Surrogate-model predictions for materials that may not exist (not simulated directly).

| compound | symmetry | functional | predicted band gap [eV] |
|---|---|---|---|
| Os3CoTa3TiSb4 | No. 160 | ML-r2SCAN | 0.8 |